Calculated results with some random noise added

| Formula | Space group | System | Theory | Remark | Result |
|---|---|---|---|---|---|
| monoclinic HfO2 | - | vacancy of O next to a vacancy of O | approximate HSE06 | - | energy gain upon v_O(+1) + v_O(+1) → v_O–v_O(+2) -0.05 eV |
| wurtzite GaN | - | Mn substituting for Ga directly beside the C-on-N substitution | approximate HSE06 | - | binding energy (positive if they attract) (Fermi level at the conduction band's bottom) -0.93 eV |
| HfZrO4 | Pc | nearest-neighbor pair of Sr in place of one Hf atom and a N_O substitution, an ordered alloy | approximate HSE06 | the host may rearrange around N_O–Sr_Hf(+6); N_O–Sr_Hf(+6) may not be converged; the host may rearrange around N_O(+5); N_O(+5) may not be converged; the host may rearrange around Sr_Hf(+1) | complex binding energy, N_O(+5) + Sr_Hf(+1) → N_O–Sr_Hf(+6) 1.04 eV |
| diamond cubic Si | Fd-3m | complex of an extra, interstitial C atom and a N interstitial | approximate HSE06 | - | binding energy (positive if they attract) (C_i(0) + N_i(0) → C_i–N_i(0)) 3.48 eV |
| monoclinic ZrO2 | - | La on Zr's site next to N on O's site | approximate HSE06 | - | binding energy of the 0 complex 0.72 eV |
| 4H-SiC | - | nearest-neighbour pair of one Cl atom in place of a host C atom and the H_i defect | approximate HSE06 | Cl_C–H_i(+4) may not be converged | binding energy of the complex formed via Cl_C(+3) + H_i(+1) → Cl_C–H_i(+4) -1.08 eV |
| wurtzite AlN | - | Ga_Al-Y_Al complex | approximate HSE06 | - | reaction energy gain for Ga_Al(0) + Y_Al(0) → Ga_Al–Y_Al(0) 0.21 eV |